Learned estimates of DFT results (not calculations).

1. Gd3As3Se7 [P-3]: ML-r2SCAN K0 37 GPa
2. Er₄NiSi₃ [No. 25]: ML-r2SCAN electrical resistivity at 300 K 56 μΩ-cm
3. AgInSnS4 [Imma], at 300 K: ML-r2SCAN lattice thermal conductivity without isotope scattering 2.2 W m⁻¹ K⁻¹
4. GaVO₄ [No. 12]: ML-r²SCAN, quasi-harmonic to first order αV/3 at room temperature (r2SCAN) 7 ppm/K
5. film of NiAl on AlN(0001̄): ML-r2SCAN interface energy 2.1 J/m^2
6. Ac₃Cr₃As₄P₂O₂₄ [No. 2]: ML-HSE06 estimated Eg 1.8 eV
7. β-AlGaO₃/β-Ga₂O₃ interface, coherently strained to (001)-oriented β-Al₀.₇₅In₀.₅Ga₀.₇₅O₃: an ML model of a dielectric-dependent hybrid + SOC (remark: this method failed a lab check) valence-band edge of β-AlGaO₃ above that of β-Ga₂O₃ -0.1 eV
8. hexagonal CdSe(101̄0)/FeSi(100), coincidence cell 4: ML-r²SCAN+rVV10 with HSE06 band edges valence-band edge of CdSe above that of FeSi -0.4 eV
9. non-crystalline Hf₀.₆₉Mg₀.₂₁Al₀.₁O₀.₆₉₆N₀.₆₉₆: ML-r²SCAN+rVV10 (remark: a learned potential made the glass) Young's modulus 158 GPa
10. MgCd3O4 [P-43m], Sc on Mg's site: ML-HSE06 (remark: further charges may be stable) (+/0) thermodynamic transition level above the valence band edge 1.8 eV
11. Ca₂AsSeNO₅ [No. 91]: ML-r²SCAN+rVV10 estimated Eg 3.0 eV
12. a-ZrO₂ covered by Ca₃Au, interfacial oxygen 4.5 nm⁻²: ML-r2SCAN (remark: a learned potential made the glass) work per unit area to separate the interface without relaxation 3.4 J/m^2
13. BL CrPS₄: ML-r²SCAN+rVV10 (remark: this method failed a lab check) work of separation 0.25 J/m^2
14. NpAlCr4Te6O22 [P4/mmm]: ML-r²SCAN+U ΔHf -1.9 eV per atom
15. C₁₆H₂₀CoO₁₀ [No. 2]: ML-HSE06 estimated Eg 3.6 eV
16. trigonal SiO₂(101̄0)/Y₂SiO₅(111̄): ML-r²SCAN+rVV10 with HSE06 band edges valence-band edge of SiO₂ above that of Y₂SiO₅ -1.1 eV
17. Rb₂GeP₂ [No. 5], (110)-oriented surface: ML-r²SCAN+rVV10 VBM depth below vacuum 2.5 eV
18. Ti₂Sn₃Si [No. 51], (010)-oriented surface: ML-r2SCAN γ_surf 0.9 J/m^2
19. AlSnTaO₆ [No. 60]: ML-r²SCAN+rVV10 ΔHf -2.8 eV per atom
20. Na₂Sn₄O₉ [No. 12]: ML-r²SCANh electronic contribution to the dielectric constant 3.2
21. GeSb [Fm-3m]: ML-r2SCAN K0 69 GPa
22. non-crystalline 87.6GeO₂·12.4Sc₂O₃: an ML model of a learned potential dens. 3.5 g/cm³
23. film of Sn(100) on BeO₂H₂(001): ML-r²SCAN+rVV10 (remark: this method failed a lab check) work of separation 0.3 J/m^2
24. gurimite (Ba₃V₂O₈), Mo_{V} defect: ML-HSE06 (remark: further charges may be stable) (+/0) thermodynamic transition level above the valence band edge 4.4 eV